Machine-learning estimates, not calculations

Sb(0001)/Bi2Se3(0001) interface by estimated r²SCAN+rVV10 (remark: this method failed a lab check: work of separation) => ideal work of separation (W_sep) 0.4 J/m2
tetragonal BaTiO3(100)/Si(111) interface by estimated r²SCAN+rVV10 => ideal work of separation (W_sep) 1.97 J/m2
Gd2BiO2(103)/BaF2(111) interface by estimated r²SCAN+rVV10 (remark: this method failed a lab check: work of separation) => ideal work of separation (W_sep) 0.86 J/m2
rock-salt NbN(100)/Pa(101) interface by estimated r²SCAN+rVV10 => ideal work of separation (W_sep) 3.61 J/m2
Cu(110)/Bi2Ir2O7(100) interface by estimated r²SCAN+rVV10 => ideal work of separation (W_sep) 2.12 J/m2
Pm-3m NdHg(111) on Cmcm ZrSi(010) by estimated r²SCAN+rVV10 => ideal work of separation (W_sep) 2.05 J/m2
Cr3C2(001)/K2Se3(010) interface by estimated r²SCAN+rVV10 (remark: this method failed a lab check: work of separation) => ideal work of separation (W_sep) 2.82 J/m2
PrMg2(111)/Au(111) interface by estimated r²SCAN+rVV10 => ideal work of separation (W_sep) 2.75 J/m2